ML estimates for known or invented materials (not first-principles results).

monoclinic Ag2GaSn (P21/c, no. 14) | ML-r2SCAN | plasma frequency ωp: 5.51 eV
tetragonal Ag2AuY5 (P-4c2, no. 116) | ML-r2SCAN | plasma frequency ωp: 1.82 eV
Co2AuSn4 (R-3m) | ML-r2SCAN | plasma frequency ωp: 4.64 eV
cubic NNi2Zr4 (Fd-3m, no. 227) | ML-r2SCAN | plasma frequency ωp: 1.80 eV
orthorhombic Mg18Ni21Pr3Se5 (P212121, no. 19) | ML-r2SCAN | plasma frequency ωp: 2.01 eV
TiCrAlC (P-3m1) | ML-r2SCAN | plasma frequency ωp: 2.58 eV
monoclinic Bi4Ca2HfSc (P2/m, no. 10) | ML-r2SCAN | plasma frequency ωp: 2.88 eV
orthorhombic CuMg14Y (Amm2, no. 38) | ML-r2SCAN | plasma frequency ωp: 4.27 eV
tetragonal Ag8CoY2 (P4/mmm, no. 123) | ML-r2SCAN | plasma frequency ωp: 3.37 eV
Ca2Pt3Cu4Sb (Imm2) | ML-r2SCAN | plasma frequency ωp: 3.88 eV
Al3Cr6Fe4B20 (Fmm2) | ML-r2SCAN | plasma energy ħω_p (r2SCAN): 1.77 eV
rhombohedral Fe3SSi (R-3m, no. 166) | ML-r2SCAN | plasma frequency ωp: 1.96 eV
Tb8Zr7ScMo8 (C2) | ML-r²SCAN+rVV10 | plasma frequency ωp: 2.05 eV
rhombohedral Mg3Y2Zn (R-3m, no. 166) | ML-r2SCAN | plasma frequency ωp: 4.05 eV
tetragonal C5Ca3Hf7N2O3 (P4/mmm, no. 123) | ML-r2SCAN | plasma frequency ωp: 3.74 eV
Al2Zn2Ga5Ge5Pd24 (C2/m) | ML-r2SCAN | plasma frequency ωp: 3.84 eV
Zr3BiSb2 (P-3m1) | ML-r²SCAN+rVV10 | plasma frequency ωp: 3.59 eV
orthorhombic Co6MnSc5 (Cmmm, no. 65) | ML-r2SCAN | plasma frequency ωp: 3.24 eV
SrMgNi2SbAs2 (P4/nmm) | ML-r²SCAN+rVV10 | plasma frequency ωp: 3.97 eV
Fe2Pd6Zn (Fmmm) | ML-r2SCAN | plasma frequency ωp: 5.48 eV
tetragonal Au6Fe3Ni8Pd27 (P4/mmm, no. 123) | ML-r2SCAN | plasma frequency ωp: 4.83 eV
orthorhombic Au2GeSr (Pnma, no. 62) | ML-r2SCAN | plasma frequency ωp: 3.06 eV
orthorhombic BaGe2In2 (Cmcm, no. 63) | ML-r2SCAN | plasma frequency ωp: 2.12 eV
orthorhombic iron monoarsenide (FeAs) (Pnma, no. 62) | ML-r2SCAN | plasma energy ħω_p (r2SCAN): 1.03 eV